Compound, Space group, Method, Cohesive energy with SOC [eV/atom]
orthorhombic Sr2Sb2Sn3, "Cmcm, orthorhombic", ML-r²SCAN, 3.09
rhombohedral Ba3PmIrO6, "R-3c, rhombohedral", ML-r²SCAN, 5.74